# Predictions of a model fitted to DFT for materials that may not exist (not calculations)

ML-r2SCAN+rVV10 gives La8O2Si2SnTe3 in P2/m, monoclinic a universal anisotropy index of 0.82.
ML-DFT-r2SCAN gives Al3La2Mn in R-3m, rhombohedral a universal anisotropy index of 0.058.
ML-DFT-r2SCAN gives Au3Ge5P6 in I-43m, cubic a universal anisotropy index of 0.211.
ML-DFT-r2SCAN gives Ba4Nb4O17W in P2_1/m, monoclinic a universal anisotropy index of 0.80.
ML-DFT-r2SCAN predicts that CuPdPtRh in P4mm, tetragonal has a universal anisotropy index of 0.75.
ML-DFT-r2SCAN gives TeTi in Pnma, orthorhombic a universal anisotropy index of 0.70.
ML-r2SCAN+rVV10 gives HfMo8Se8Te16Zr3 in Immm, orthorhombic a universal anisotropy index of 3.0.
ML-DFT-r2SCAN predicts that SrPt2Ge2 in Cmcm has a universal anisotropy index of 2.24.
ML-r2SCAN+rVV10 predicts that C16H16Br2O2Mn in Cc, monoclinic has a universal anisotropy index of 1.76.
ML-DFT-r2SCAN gives Sc3FeRh2 in P4/mmm a universal anisotropy index of 0.093.
ML-DFT-r2SCAN predicts that BaCa2Sn3 in Cmmm, orthorhombic has a universal anisotropy index of 0.56.
ML-DFT-r2SCAN gives AcAlPt2 in P6_3/mmc, hexagonal a universal anisotropy index of 0.245.
ML-DFT-r2SCAN predicts that GeHg6Se8Ti in F-43m, cubic has a universal anisotropy index of 1.03.
ML-DFT-r2SCAN predicts that Au4InSn2V in I4/mmm, tetragonal has a universal anisotropy index of 3.4.
ML-DFT-r2SCAN predicts that CuIrNa2S4 in P2/m, monoclinic has a universal anisotropy index of 1.10.
ML-DFT-r2SCAN gives P2Rh2Y in Fddd, orthorhombic a universal anisotropy index of 0.77.
ML-DFT-r2SCAN gives Ca3Ga19Zn8 in P4/mmm, tetragonal a universal anisotropy index of 0.72.
ML-DFT-r2SCAN gives TiMnCo12Si8 in P63/mmc a universal anisotropy index of 0.172.
ML-DFT-r2SCAN gives Na3VSe4 in I-42m a universal anisotropy index of 2.32.
ML-DFT-r2SCAN predicts that Ba2Ni2RhRu6Si2 in R-3m, rhombohedral has a universal anisotropy index of 2.32.
ML-DFT-r2SCAN predicts that Sb8Sc3Zr in R3m, rhombohedral has a universal anisotropy index of 0.53.
ML-DFT-r2SCAN predicts that CuMgSc in Pbcn, orthorhombic has a universal anisotropy index of 2.21.
ML-DFT-r2SCAN predicts that S24Ta14Zn3 in P1, triclinic has a universal anisotropy index of 0.35.
ML-DFT-r2SCAN gives Au4MoTi in I4/mcm, tetragonal a universal anisotropy index of 0.91.